At the ML-r²SCAN level, TiSb₂/AlN (0001̄) shows an areal energy density of the interface of 2.0 J/m². At the ML-r²SCAN level, Mo₃Ga/diamond (111) shows an areal energy density of the interface of 3.7 J/m². At the ML-r²SCAN level, LuSi on BeTe(110) shows an areal energy density of the interface of -0.1 J/m². At the ML-r²SCAN level, Nb₅Si₃/Ge (110) shows an areal energy density of the interface of 1.2 J/m². At the ML-r²SCAN level, Ta₂Ni/InGaAs₂ (001) shows an areal energy density of the interface of 0.6 J/m². According to ML-r²SCAN, V₂H/diamond (111) has an areal energy density of the interface of 2.5 J/m². At the ML-r²SCAN level, Re/O-terminated diamond (111) shows an areal energy density of the interface of -2.3 J/m². According to ML-r²SCAN, Hf₂Cu/Si (111), with Ir segregation has an areal energy density of the interface of -0.6 J/m². At the ML-r²SCAN level, Ni₂Ga₃/AlN (0001̄) shows an areal energy density of the interface of 2.1 J/m². At the ML-r²SCAN level, Ni₂Si/AlN (101̄0) shows an areal energy density of the interface of 2.4 J/m². According to ML-r²SCAN, ScSn₂/BAs (001) has an areal energy density of the interface of 0.2 J/m². According to ML-r²SCAN, VNi2Ga on CdS(0001) has an areal energy density of the interface of 0.3 J/m².